Estimated by a model fitted to DFT

Crystal & Method & Remark & Work of separation [J/m²] \\
\hline
P3121 IrGe4(0001) on Fd-3m Ge(111) & ML-predicted r²SCAN+rVV10 & this method failed a lab check: work of separation & 1.9 \\
AlInP₂(112) [P4̄m2] [zincblende (110)]/GaAs(110) [F4̄3m] & ML-predicted r²SCAN+rVV10 & - & 1.8 \\
ZnSnSb₂(100) [I4̄2d]/BeO(112̄0) [P6₃mc] & ML-predicted r²SCAN+rVV10 & - & 0.2 \\
HfW₂(111) [Fd3̄m]/Na₂Te(111) [Fm3̄m] & ML-predicted r²SCAN+rVV10 & this method failed a lab check: work of separation & 1.3 \\
TaMoN(001) [P4/nmm]/LaPd₃(111) [Pm3̄m] & ML-predicted r²SCAN+rVV10 & - & 1.9 \\
CeO₂(110) [Fm3̄m]/CaGeN₂(110) [I4̄2d] & ML-predicted r²SCAN+rVV10 & - & 1.8 \\
BiOCl(001) (matlockite structure)/Ir(001) interface & ML-predicted r²SCAN+rVV10 & this method failed a lab check: a work of adhesion's change between two substrates & 0.6 \\
Pd₅B₂(100) [C2/c]/Pd₂B(101) [Pnnm] & ML-predicted r²SCAN+rVV10 & - & 3.8 \\